Surrogate-model predictions.

[an ML model of a learned potential] amorphous As₁₀Ge₁₆S₃₀Te₄₄: density = 4.37 g/cm³
[an ML model of a learned potential] amorphous Al₀.₅₇Si₀.₄₃OxNy (N/(N+O) = 0.33): density = 2.83 g/cm³
[an ML model of a learned potential] amorphous Ge35Sb23Te42: density = 5.65 g/cm³
[an ML model of a learned potential] amorphous Ge₀.₆Te₀.₄: density = 5.24 g/cm³
[an ML model of a learned potential] amorphous As53Ta25Sc22 oxynitride with 9% N: density = 4.87 g/cm³
[an ML model of a learned potential] amorphous Si90La10 oxynitride with 20% N: density = 2.87 g/cm³
[an ML model of a learned potential] amorphous As₁₄Ge₂₃S₄₇Se₁₀Si₆: density = 3.05 g/cm³
[an ML model of a learned potential] amorphous La82As12Ti6 oxide: density = 5.67 g/cm³